Approximate values: calculated results with some random noise added.

Within the approximate HSE06+SOC approximation, the barrier height for electrons going from In0.5625Al0.4375P to AlAs for In0.5625Al0.4375P/AlAs on GaAs(110) takes the value about 0.19 eV.
Within the approximate r2SCAN approximation, the band offset shift (Al0.25Ga0.75As − GaAs) for substitutional In on the Al or Ga site at the Al0.25Ga0.75As/GaAs(001) heterointerface (0.78×10¹⁴ atoms/cm²) takes the value about 0.0 eV.
With approximate r2SCAN, the band offset shift (In0.5Al0.5As − InP) for interstitial Cl at the In0.5Al0.5As/InP(001) interface (1.43×10¹⁴ atoms/cm²) (remark: a nearly equal site gives another shift) is about -0.05 eV.
According to approximate r2SCAN, the maximum saddle-point energy of jumps in which the solute moves for Be migration by the vacancy mechanism in InP (F-43m, zinc-blende, on In's site, paired with a vacancy of In, charge -4) (remark: The guest and the vacancy have formal charges of one sign, so they may repel, and be kept together only by the definition) equals 2.25 eV.
In approximate HSE06, the (−/2−) CTL below the CBM associated with a vacancy of O next to interstitial H in monoclinic ZrO2 (P21/c) is about 0.1 eV.
Checked the approximate r2SCAN unrelaxed W_sep for crystalline MoPt on amorphous Al2O3 with 7 O/nm² between them (remark: a learned potential made the glass) and got about 1.7 J/m².
The shift in the Schottky barrier for electrons for the boron dopant replacing germanium at site 3 of atomic plane 4 (coordinated by 1 Ge and 3 Si) at the interface between Si0.5Ge0.5 and amorphous Ti0.50(Si,Ge)0.50, sample 6, according to approximate r2SCAN (VASP, relaxed), is 0.59 eV.
Approximate r2SCAN | interstitial Sn (Sn(i)) diffusion in monoclinic ZrO2 (net charge 0) | upper limit on E_mig for 3D diffusion | 2.60 eV
Applied to a F substitutional on O paired with a Si-site vacancy in zircon-type ZrSiO4 (remark: F_O–v_Si can rearrange into a lower defect; v_Si can rearrange into a lower defect), approximate r2SCAN gives the E_bind (energy released on pairing) for (F(O)–V(Si))³⁻ from F(O)⁺ + V(Si)⁴⁻ as about 3.7 eV.
The table lists the approximate r2SCAN+rVV10 with HSE06 band edges barrier height for electrons going from MgAl2S4 to SnSe2 for monolayer SnSe2 stacked on monolayer MgAl2S4 as -1.83 eV.
The barrier height for electrons going from In0.375Ga0.625As to In0.4375Ga0.5625As0.75Sb0.25 obtained with approximate HSE06+SOC for the junction between In0.375Ga0.625As and In0.4375Ga0.5625As0.75Sb0.25, pseudomorphic on InP(001) is about 0.41 eV.
The approximate HSE06 functional places the E_bind (energy released on pairing) for neutral defects for a K substitutional on Sn paired with a N substitutional on O in alpha-SnO at about -1.27 eV.
According to approximate r2SCAN, the energy on the As site in the eighth atomic layer of GaAs relative to the main interface site for phosphorus occupying the arsenic site at the boundary between the In0.25Ga0.75As layer and the underlying GaAs(001) (1.56×10¹⁴ atoms/cm²) equals about 0.00 eV.
For Ga in place of Ge or Si at the interface of Ge on Si(001) (1.69×10¹⁴ per cm²), the ΔE vs. main interface site (Si site, Si interior) at the approximate r2SCAN level of theory is 0.51 eV.
